Machine-learning estimates, not calculations

[ML-r²SCAN+rVV10] P63/mmc MoTe2(0001) on P-3m1 La2O3(01-11): interface separation energy = 0.4 J/m2
[ML-r²SCAN+rVV10] Fm-3m Al(100) on Pm-3m SrHg(100): interface separation energy = 1.8 J/m2
[ML-r²SCAN+rVV10] C2/m Sr2Ru3O10(100)/I41/amd NbBO4(100) interface (remark: this method failed a lab check: work of separation): interface separation energy = 0.8 J/m2
[ML-r²SCAN+rVV10] Cmcm BaPd(010)/P63/mmc Ti(10-10) interface: interface separation energy = 2 J/m2
[ML-r²SCAN+rVV10] Fm-3m TbTe(100)/I-43d Cu15Si4(100) interface: interface separation energy = 1.6 J/m2
[ML-r²SCAN+rVV10] Fm-3m Au(111)/Cmcm ZrGe2(010) interface: interface separation energy = 2.3 J/m2
[ML-r²SCAN+rVV10] Pm-3m MgPd(111)/Fm-3m Ar(100) interface (remark: this method failed a lab check: work of separation): interface separation energy = 0.2 J/m2
[ML-r²SCAN+rVV10] P63/mmc WS2(0001) on F-43m ZnSe(110): interface separation energy = 0.3 J/m2